These calculated values have been blurred a little, so none is exact.

System: C migration by the vacancy mechanism in ZrSiO4 (I41/amd, zircon-type, on O's site, paired with a vacancy of O, charge -2); functional: approximate DFT-r2SCAN; energy barrier for three-dimensional migration: 4.27 eV.
The approximate DFT-r2SCAN data give the energy barrier for three-dimensional migration for vacancy-mediated Pt diffusion on the Ni sublattice in fluorite-type NiSi2 (remark: In r2SCAN the search met a form with two or more host atoms on other elements' sites, 3.0 eV under the path's top; The r2SCAN search in 96 sites also met a path whose top is at only about 2.9 eV) as 4.6 eV.
When vacancy-mediated Si diffusion on the Ge sublattice in Ge (doubly negative, unpaired electrons: 2) (remark: The lowest form has the vacancy as far from the guest as the definition allows, so they may repel, and be kept together only by the definition; At the lowest form or the saddle a carrier is only weakly bound, and spreads over much of the supercell; If the spin changes on the way, to 0 unpaired electrons, the barrier in r2SCAN could be as low as 0.39 eV; If the spin changes on the way, to 0 unpaired electrons, the barrier in HSE06 could be as low as 0.41 eV) is treated with approximate DFT-HSE06, the energy barrier for three-dimensional migration is about 0.75 eV.
Based on approximate DFT-r2SCAN, the energy barrier for three-dimensional migration for Sb migration by the interstitial mechanism in GeO2 (P42/mnm, rutile, charge +3) is estimated at about 3.0 eV.
